Estimates, from a fitted model

For each compound: ML-estimated band gap [electron volts]; ML-estimated T_m [K]; ML-estimated characteristic Debye temperature [K]; ML-estimated dielectric constant; ML-estimated Vickers hardness H_V [HV]
PbSe₀.₉₂S₀.₀₈ 0.23, 1304, 170, 254, 53
Tl₀.₉₂In₀.₈Sn₀.₀₈Se₂ [I4/mcm] 1.63, 933, 150, 27.4, 100
Er4TiSe4O12 3.17, 1463, 330, 14.3, 600
In₁.₆Ga₀.₄S₃ 2.41, 1289, 250, 12.5, 290
Na₀.₀₇Ti₀.₉₃O₂ 3.29, 1839, 610, 38.4, 800
Zn₀.₆₅Co₀.₃₅O 2.98, 1755, 430, 12.1, 543
CrNaRb₂Cl₆ 2.76, 937, 220, 6.2, 120
PbTe₀.₄Se₀.₆ 0.24, 1233, 170, 323, 46
EuNaPSe₄ 2.01, 969, 180, 10.5, 140
Si₀.₄Ge₀.₆Sb 0.63, 787, 220, 20.0, 220
YBaClO₂ [Cmcm] 5.44, 2017, 320, 15.6, 370
CuZr₂NaCs₃Cl₁₄ 2.69, 804, 160, 6.9, 130
BiTi₂LiO₆ 3.31, 1424, 430, 78, 578
Rb₃BrO [Pnma] 2.58, 835, 170, 9.3, 80
La₂Si₂Te₇ 1.02, 1195, 170, 14.6, 200
Pr₃Si₂IO₈ 4.85, 1940, 380, 12.4, 637
Rb₂AsAgS₄ 2.16, 832, 180, 7.9, 100
Ga₁.₈Cu₀.₂₁S₂.₇₉ 2.57, 1350, 310, 9.3, 410
Ba₀.₉₂Sr₀.₀₈O 4.19, 2092, 290, 46.5, 360
CuCa₂SeO₆ 2.77, 1442, 420, 9.9, 592
Sn₂GaCsS₆ 2.83, 1104, 210, 10.2, 220
BiN₂ [C2/c] 1.17, 893, 260, 33.9, 440
Sm0.9Sc0.1N 1.34, 2499, 450, 58, 1400
GaAs0.36Sb0.64 0.71, 1075, 290, 15.1, 517
FeTe₄N₄Cl₃ 2.01, 545, 170, 11.7, 150
SmBAs₂O₈ 5.19, 1412, 440, 8.8, 657
In₀.₈Ga₀.₂Ag₁.₇₅Sb₅.₇₅Se₁₁ 0.99, 804, 170, 55, 110
Ca₂.₉₁La₁.₀₉Bi₃ [I4̄3d] 0.06, 1648, 200, 25.1, 200
Cs₁.₈Rb₀.₂PtI₆ 1.29, 773, 110, 7.5, 76
CdI₄Ag₂ 3.06, 620, 91, 6.6, 55
Cd₀.₄Mg₀.₆Te 2.59, 1248, 170, 8.5, 100
OsPO 1.66, 1796, 520, 17.9, 1800